About these data: all values are estimated by a machine-learned model of the named method and are neither calculated nor measured. Some random noise has been added.

At the surrogate DFT-HSE06 level, the E_b for neutral pair from neutral constituents (positive means attraction) for the Li(W)-Cl(S) associate in tungstenite (WS2) (#194) is 2.3 eV.
The surrogate DFT-r2SCAN prediction for the interface segregation energy of Zn at an interstitial site in the interfacial region of Ni₂Si (Co2Si type)/Ge(111) (remark: an idealized interface) is about -1.8 eV.
The table lists the surrogate DFT-r2SCAN interface segregation energy for Ni₂Ge on Si(110) with an extra C atom between lattice sites at the interface (remark: an idealized interface) as about -1.5 eV.
Within surrogate DFT-r2SCAN, the solute segregation energy (energy with the dopant at its preferred interface site less that with it in the semiconductor) for Pt₂Ge on Si(111) with Sn substituting for Si at the interface (remark: an idealized interface) comes to -0.7 eV.
Surrogate DFT-HSE06 puts the binding energy (neutral pair from neutral constituents, energy released on pairing) for a Bi–In defect pair (Bi(P)–In(Ga)) in gallium phosphide at 0.16 eV.
The surrogate DFT-HSE06 functional places the neutral-pair binding energy for an extra Sc atom on the monolayer with the Sb-on-Se substitution as its nearest neighbour in single-layer WSe₂ at 1.9 eV.
The surrogate DFT-r2SCAN functional places the relaxed work of separation for AlF₃(011̄2) coated with Al₃Sc(111), with 7.6 atoms/nm² of Si at the boundary (remark: not checked against measurements) at 0.3 J m⁻².
We consider a single Zr interstitial at the interface between Pd₂Ge (Fe2P type) and Si(111) (remark: an idealized interface), for which the surrogate DFT-r2SCAN segregation energy is -1.7 eV.
The energy of segregation (dopant at the optimal interface site minus dopant in the semiconductor) for an interface between NiSi and SiGe(100) containing a single Cl interstitial (remark: an idealized interface), according to surrogate DFT-r2SCAN, is about -3.0 eV.
For Si on Al's site next to interstitial Ag in α-Al2O3 (R-3c), the binding energy (positive if they attract) (between neutral defects) at the surrogate DFT-HSE06 level of theory is about 0.5 eV.
The surrogate DFT-HSE06 prediction for the complex binding energy (energy cost of separating the pair) for neutral defects of a vanadium-for-titanium substitution neighboring a hydrogen-for-oxygen substitution in rutile TiO2 is 1.60 eV.
